{"compound": "MnPoO3", "space_group": "Ibca", "method": "ML-HSE06", "optical permittivity ε_opt": 4.9}
{"compound": "monoclinic Mg₃TiGa₂AsN₇", "space_group": "Cc", "method": "ML-r2SCAN", "optical permittivity ε_opt": 5.3}
{"compound": "monoclinic Ca₄Nd₂Ge₃O₁₂", "space_group": "P2/c", "method": "ML-r2SCANh", "optical permittivity ε_opt": 3.5}
{"compound": "Ca9Al3N11", "space_group": "P63/m", "method": "ML-HSE06", "optical permittivity ε_opt": 5.0}
{"compound": "X1-Er₂SiO₅", "method": "ML-r2SCAN", "optical permittivity ε_opt": 3.5}
{"compound": "TiSi8N12", "space_group": "P21/m", "method": "ML-HSE06", "optical permittivity ε_opt": 4.4}
{"compound": "In4Ru3Se3S6", "space_group": "R3m", "method": "ML-HSE06", "optical permittivity ε_opt": 10}
{"compound": "rhombohedral K₄BeAs₂", "space_group": "R-3m", "method": "ML-r2SCAN and r2SCAN+rVV10", "optical permittivity ε_opt": 4.3}
{"compound": "rhombohedral ZnMnSeS", "space_group": "R3m", "method": "ML-r2SCANh", "optical permittivity ε_opt": 5.5}
{"compound": "monoclinic RbSbB₂O₆", "space_group": "Cc", "method": "ML-HSE06", "optical permittivity ε_opt": 2.7}
{"compound": "tetragonal LaMnGaO₄", "space_group": "P4₁22", "method": "ML-HSE06", "optical permittivity ε_opt": 4.0}
{"compound": "Al8Zn3Co4O19", "space_group": "C2221", "method": "ML-HSE06", "optical permittivity ε_opt": 3.4}
{"compound": "orthorhombic Ag₂BeI₄", "space_group": "Pmn2₁", "method": "ML-HSE06", "optical permittivity ε_opt": 4.2}
{"compound": "monoclinic Mg₂Cd₂TeSe₃", "space_group": "C2", "method": "ML-r2SCAN", "r2SCAN high-frequency relative permittivity": 5.4}
{"compound": "monoclinic GaAl₂Sb₃", "space_group": "Cc", "method": "ML-r2SCAN", "r2SCAN high-frequency relative permittivity": 11}
{"compound": "triclinic C₂₈H₄₀N₂", "space_group": "P-1", "method": "ML-r2SCAN", "optical permittivity ε_opt": 2.7}
{"compound": "Cs2AuI5", "space_group": "F-43m", "method": "ML-HSE06", "optical permittivity ε_opt": 6.0}
{"compound": "RbMg(SiO3)F", "space_group": "P21", "method": "ML-r2SCAN", "optical permittivity ε_opt": 2.2}
{"compound": "monoclinic Na₂PbUS₄", "space_group": "P2/m", "method": "ML-r2SCAN", "r2SCAN high-frequency relative permittivity": 6.0}
{"compound": "Mg5ZnSnB4O14", "space_group": "P-1", "method": "ML-LDA", "optical permittivity ε_opt": 3.1}
{"compound": "AlInTe3", "space_group": "P-31m", "method": "ML-r2SCAN", "optical permittivity ε_opt": 10}
{"compound": "Ga2Ti3O7", "space_group": "P21/m", "method": "ML-HSE06", "optical permittivity ε_opt": 5.7}
{"compound": "Be2SeS", "space_group": "P-4m2", "method": "ML-HSE06", "optical permittivity ε_opt": 5.2}
{"compound": "tetragonal NaHgAsS₄", "space_group": "I-4", "method": "ML-r2SCAN", "optical permittivity ε_opt": 5.4}
{"compound": "monoclinic Ba₄Sr₂Ti₄Be₃Si₂O₂₁", "space_group": "P2₁/m", "method": "ML-r2SCAN", "optical permittivity ε_opt": 4.0}
{"compound": "orthorhombic CeYO₃", "space_group": "Pnma", "method": "ML-HSE06", "optical permittivity ε_opt": 4.0}
{"compound": "hexagonal Al₃GaAs₂P₂", "space_group": "P6₃mc", "method": "ML-r2SCAN and r2SCAN+rVV10", "optical permittivity ε_opt": 8}
{"compound": "hexagonal Nd₄Gd₈SnPd₂O₂₁", "space_group": "P-6m2", "method": "ML-r2SCAN", "r2SCAN high-frequency relative permittivity": 4.9}
{"compound": "orthorhombic AlAsO₄", "space_group": "Imma", "method": "ML-r2SCAN+U and HSE06", "optical permittivity ε_opt": 3.0}
{"compound": "trigonal Sr₃Fe₃Ge₂SbO₁₄", "space_group": "P321", "method": "ML-HSE06", "optical permittivity ε_opt": 3.5}
{"compound": "tetragonal RhAsO₄", "space_group": "I4₁md", "method": "ML-r2SCAN", "r2SCAN high-frequency relative permittivity": 7.6}
{"compound": "monoclinic Cs₄SH₂", "space_group": "Pc", "method": "ML-r2SCAN", "r2SCAN high-frequency relative permittivity": 3.2}